Values estimated by a neural network:

According to ML-r2SCAN+rVV10, tetragonal Tl₄Sb₄S₇O (space group No. 130) has a direction-averaged coefficient of linear thermal expansion (CLTE) at 300 K of 23 ppm/°C.

According to ML-r2SCAN, quasi-harmonic to first order, Sc2MnInC (space group P4/mmm) has a r2SCAN-calculated average linear thermal expansivity at T = 300 K of 9 ppm/°C.

At the ML-r2SCAN, quasi-harmonic to first order level, orthorhombic Cd₂GeP₄ (space group No. 62) shows a r2SCAN-calculated average linear thermal expansivity at T = 300 K of 8 ppm/°C.

At the ML-DFT (r2SCAN) level, monoclinic NiIrGe₂ (space group No. 14) shows a direction-averaged coefficient of linear thermal expansion (CLTE) at 300 K of 9 ppm/°C.

At the ML-r2SCAN, quasi-harmonic to first order level, orthorhombic Lu₇Pd₃Rh₃ (space group No. 66) shows a r2SCAN-calculated average linear thermal expansivity at T = 300 K of 11 ppm/°C.

At the ML-r2SCAN, quasi-harmonic to first order level, monoclinic SrGaSbO₅ (space group No. 4) shows a r2SCAN-calculated average linear thermal expansivity at T = 300 K of 7 ppm/°C.

According to ML-r2SCAN, quasi-harmonic to first order, orthorhombic AuPd₂ (space group No. 62) has a r2SCAN-calculated average linear thermal expansivity at T = 300 K of 13 ppm/°C.

At the ML-DFT (r2SCAN) level, cubic Ga₄As₃N (space group No. 215) shows a direction-averaged coefficient of linear thermal expansion (CLTE) at 300 K of 7 ppm/°C.

According to ML-r2SCAN, quasi-harmonic to first order, orthorhombic Sc₄HS₂ (space group No. 63) has a r2SCAN-calculated average linear thermal expansivity at T = 300 K of 12 ppm/°C.

At the ML-DFT (r2SCAN) level, B4As3P (space group I-42m) shows a direction-averaged coefficient of linear thermal expansion (CLTE) at 300 K of 4 ppm/°C.

At the ML-DFT (r2SCAN) level, cubic Au₃TiN₄ (space group No. 221) shows a direction-averaged coefficient of linear thermal expansion (CLTE) at 300 K of 11 ppm/°C.

At the ML-DFT (r2SCAN) level, CdZrSb2 (space group I-42d) shows a direction-averaged coefficient of linear thermal expansion (CLTE) at 300 K of 5 ppm/°C.